Estimated by a model fitted to DFT

diamond (C), complex of sulfur substituting for carbon and a copper interstitial | ML-HSE06 | binding energy in the neutral charge state 2.43 eV
monoclinic HfO2, first-neighbour pair formed by In substituting for Hf and the C_Hf substitutional defect | ML-predicted HSE06 | binding energy of the pair in charge state -1 0.39 eV
Hf0.5Zr0.5O2 in hafnia's polar orthorhombic form, with Hf and Zr in alternate (001) planes, 1NN complex of N at an interstitial site with La at a site normally held by Zr | ML-estimated HSE06 | pair binding energy for a Fermi level at the conduction band's bottom 0.18 eV
sinoite (Si2N2O), single Cl atom replacing O and As on the N sublattice side by side | estimated HSE06 (remark: shallow levels aren't counted) | energy of the +1/-1 transition below the conduction band bottom 2.22 eV
β-Ga2O3, 1NN complex of substitutional Cl on the O site with the C interstitial | surrogate HSE06 | stabilization energy of the pair in Cl_O(+1) + C_i(0) → Cl_O–C_i(+1) -0.08 eV
InGaZnO4 [P2/m], interstitial N paired with a Na interstitial, an ordered alloy | estimated HSE06 | binding energy of the +1 complex 0.26 eV
h-BN [P63/mmc], Si on B's site next to interstitial Na | ML-estimated HSE06 | complex binding energy for total charge 0 2.11 eV
zinc-blende InP [F-43m], Cd substituting for In next to a Cu atom occupying an In site | ML-estimated HSE06 (remark: shallow levels aren't counted) | CBM-referenced depth of ε(0/-1) 1.16 eV
diamond-cubic Ge [Fd-3m], Sn_Ge-F_i complex | ML-estimated HSE06 | neutral complex dissociation energy -0.01 eV
wurtzite AlN, first-neighbour pair formed by substitutional Be on the Al site and an extra Fe atom between lattice sites | ML-predicted HSE06 | binding energy for all-neutral constituents 3.71 eV
4H-silicon carbide, scandium incorporated on the silicon sublattice complexed with a vanadium interstitial defect | ML-estimated HSE06 | association energy (Sc<sub>Si</sub>[-] + vanadium<sub>i</sub>[2+] ⇌ (Sc<sub>Si</sub>-vanadium<sub>i</sub>)[+], > 0 is attractive) 1.6 eV
anatase TiO2, nearest-neighbour configuration of the F_O substitutional defect and P on the O sublattice | ML-HSE06 (remark: shallow levels aren't counted) | +8/+6 thermodynamic level (from VBM) 1.51 eV